Estimates for ideal, clean interfaces

compound  functional  remark  result
NbB(001)/TaN(10-11) (P-6m2) stack  ML-predicted r²SCAN+rVV10  -  interface separation energy 4.1 J m-2
K(110) on TaC(110) (rock salt structure)  ML-predicted r²SCAN+rVV10  this method has passed no lab check, and failed one on pairs that react  work of interfacial separation per unit area 1.3 J m-2
Fe3Si(111)/Cd(0001) stack  ML-predicted r²SCAN+rVV10  -  interface separation energy 2 J m-2
CoGa3(001)/BaS(100) stack  ML-predicted r²SCAN+rVV10  this method failed a lab check: work of separation  interface separation energy 1.2 J m-2
Co2MnGa(110)/V3B2(100) stack  ML-predicted r²SCAN+rVV10  -  interface separation energy 4.9 J m-2
InN(11-20)/Rb2PtS2(011) stack  ML-predicted r²SCAN+rVV10  -  interface separation energy 0.6 J m-2
Tl(0001)/CaCrO4(100) stack  ML-predicted r²SCAN+rVV10  this method failed a lab check: work of separation  interface separation energy 0.5 J m-2
I41/amd Mo2N(001) on P4/nmm SnO(001)  ML-predicted r²SCAN+rVV10  this method failed a lab check: work of separation  interface separation energy 1.1 J m-2
MoP(10-10)/MgSe2(110) stack  ML-predicted r²SCAN+rVV10  this method failed a lab check: work of separation  interface separation energy 1 J m-2
film of Ce(001) on polar orthorhombic hafnia-type HfO2(100)  ML-predicted r²SCAN+rVV10  this method failed a lab check: a work of adhesion's change between two substrates  work of interfacial separation per unit area 1.9 J m-2
P6/mmm TiB2(10-11) on P-6m2 WN(0001)  ML-predicted r²SCAN+rVV10  -  interface separation energy 5.3 J m-2
I-42m V3S(110) on I4/mcm V5Si3(100)  ML-predicted r²SCAN+rVV10  -  interface separation energy 4.4 J m-2
Pm-3m LaCd(110) on Pm-3m ThRh3(110)  ML-predicted r²SCAN+rVV10  -  interface separation energy 4.1 J m-2
Pnma SrHfO3(010) on Pm-3m KMgF3(100)  ML-predicted r²SCAN+rVV10  -  interface separation energy 2.1 J m-2
Mo5Ge3(110)/Ru(10-10) stack  ML-predicted r²SCAN+rVV10  -  interface separation energy 4.8 J m-2
P-3m1 TiTe2(0001) on Fm-3m Na2O(111)  ML-predicted r²SCAN+rVV10  this method failed a lab check: work of separation  interface separation energy 0.4 J m-2
TiSb2(110)/Ni2B(211) stack  ML-predicted r²SCAN+rVV10  -  interface separation energy 2.8 J m-2
film of Hf(0001) on MgWO4(010)  ML-predicted r²SCAN+rVV10  this method failed a lab check: a work of adhesion's change between two substrates  work of interfacial separation per unit area 2.3 J m-2
Nb3Ge(111)/GaGeTe(0001) stack  ML-predicted r²SCAN+rVV10  this method failed a lab check: work of separation  interface separation energy 1.8 J m-2
InSe(0001) (P-6m2)/Ar(111) stack  ML-predicted r²SCAN+rVV10  -  interface separation energy 0.1 J m-2
Cs2S3(010)/TlBiS2(01-12) stack  ML-predicted r²SCAN+rVV10  -  interface separation energy 0.3 J m-2
Ti2O3(0001)/Ti3AlC2(0001) stack  ML-predicted r²SCAN+rVV10  -  interface separation energy 3.3 J m-2
TlBr(110)/BaSrTi2O6(100) [perovskite (110)] stack  ML-predicted r²SCAN+rVV10  -  interface separation energy 0.6 J m-2
SrSnO3(010)/PdSe2(001) stack  ML-predicted r²SCAN+rVV10  -  interface separation energy 0.7 J m-2